Estimates, from a fitted model

Columns: ML-estimated volume per atom [Å³]; ML-estimated thermal conductivity [W/(cm K)]; ML-estimated formation enthalpy [eV/at.]
Na2Rb3LiSeO6 = 16.6 0.0080 -1.73
HoPt0.08Ir1.92 = 17.5 0.058 -0.73
GaPb2Se2ClO8 = 15.8 0.0101 -1.25
CuSc2Si2 = 16.6 0.216 -0.77
NaH3AsNO3 = 11.1 0.0121 -1.10
CeRu2Si1.8B0.2 = 16.8 0.113 -0.83
CaHf3Co6Ni5 = 13.9 0.152 -0.35
VIO = 21 0.0406 -1.72
BrCl2Rb = 32 0.0056 -1.22
Bi4Ge1.94Si1.06O12 = 14.5 0.0189 -1.82
Mn2EuCu4O8 (Cmmm) = 11.3 0.0248 -1.57
Mn0.7Co0.3HgS2O8 = 13.0 0.0175 -1.48
Mg2SnRh5Ga2 = 14.7 0.55 -0.72
Cd5H3ClNO = 16.4 0.0134 -0.38
Zn2MoSO7 = 13.8 0.0183 -1.77
Sr2Na2B10H2O19 = 10.6 0.0195 -2.62